Surrogate-model predictions

crystal & method & remark & ideal work of separation (W$_{sep}$) [J/m2] \\
\hline
I4/mmm SrGa4(112) on Fm-3m LaS(100) & estimated r²SCAN+rVV10 & - & 1.06 \\
R-3m RbTmS2(10-14) on F-43m GaAs(110) & estimated r²SCAN+rVV10 & - & 0.59 \\
Na$_2$O(111) deposited on Te(10$\bar{1}$0) & estimated r²SCAN+rVV10 & - & 0.29 \\
BaMg$_2$P$_2$(0001) deposited on BaSe$_3$(100) & estimated r²SCAN+rVV10 & - & 1.09 \\
YbIn(100) deposited on CaF$_2$(110) & estimated r²SCAN+rVV10 & this method failed a lab check: work of separation & 1.02 \\
YSi(111) deposited on Cr$_3$C$_2$(001) & estimated r²SCAN+rVV10 & - & 3.33 \\
Fm-3m Ir(110) on Pm-3m ScPt3(100) & estimated r²SCAN+rVV10 & - & 4.69 \\
Tm(10$\bar{1}$0) deposited on BaTe(100) & estimated r²SCAN+rVV10 & this method failed a lab check: work of separation & 0.87 \\
ZrS(001) deposited on Ti$_5$Al$_2$C$_3$(0001) & estimated r²SCAN+rVV10 & - & 3.01 \\
Pm-3m LaCd(100) on C2/m CuAl(001) & estimated r²SCAN+rVV10 & - & 2.78 \\
Rh(111) deposited on BiOCl(001) & estimated r²SCAN+rVV10 & this method failed a lab check: work of separation & 0.6 \\
hexagonal Co(0001) deposited on ZnSiO$_3$(110) & estimated r²SCAN+rVV10 & this method failed a lab check: work of separation & 1.33 \\
SrTl(110) deposited on PtSn(10$\bar{1}$0) & estimated r²SCAN+rVV10 & - & 1.91 \\
SrAg$_5$(10$\bar{1}$0) deposited on BaHBr(001) & estimated r²SCAN+rVV10 & this method failed a lab check: work of separation & 0.46 \\
Nb(100) deposited on Hf$_3$Te$_2$(001) & estimated r²SCAN+rVV10 & - & 1.6 \\
Ni$_3$P(110) deposited on PbS(110) & estimated r²SCAN+rVV10 & this method failed a lab check: work of separation & 1.3 \\